rhombohedral RbVC$_4$S$_2$O$_4$ in #148 / ML-r2SCAN+U (remark: without LO-TO splitting) / top optical phonon 1739 cm⁻¹
BiPO3 in P21/c / ML-r2SCAN+D4 (remark: without LO-TO splitting) / top optical phonon 1051 cm⁻¹
tetragonal Bi$_2$NiO$_5$ in #139 / ML-r2SCAN+U (remark: without LO-TO splitting) / top optical phonon 569 cm⁻¹
trigonal DyHfTaSe$_6$ in #163 / ML-DFT-r2SCAN (remark: without LO-TO splitting) / top optical phonon 238 cm⁻¹
C16H20N10O4S2Zn in P-1 / ML-r2SCAN+rVV10 (remark: without LO-TO splitting) / top optical phonon 3430 cm⁻¹
orthorhombic Y$_2$AlN$_3$ in #36 / ML-r2SCANh (remark: without LO-TO splitting) / top optical phonon 751 cm⁻¹
hexagonal La$_3$NiWO$_6$S$_3$ in #176 / ML-DFT-r2SCAN (remark: without LO-TO splitting) / top optical phonon 784 cm⁻¹
rhombohedral AlAsO$_3$ (aluminum arsenite) in #167 / ML-PBE0 (remark: without LO-TO splitting) / top optical phonon 802 cm⁻¹
monoclinic GeClF in #9 / ML-DFT-r2SCAN (remark: without LO-TO splitting) / top optical phonon 467 cm⁻¹
orthorhombic Y$_3$SbMo$_2$O$_5$ in #52 / ML-DFT-r2SCAN (remark: without LO-TO splitting) / top optical phonon 635 cm⁻¹
orthorhombic CdPo$_2$O$_5$ in #60 / ML-DFT-r2SCAN (remark: without LO-TO splitting) / top optical phonon 687 cm⁻¹
triclinic Ba$_{21}$Ta$_2$P$_6$S$_{17}$ in #2 / ML-DFT-r2SCAN (remark: without LO-TO splitting) / top optical phonon 356 cm⁻¹